Machine-learning estimates, not calculations

m-hafnium oxide, (Mn_i + O_i) complex | estimated HSE06 (remark: shallow levels aren't counted) | transition level below conduction band (-2/-3): 0.88 eV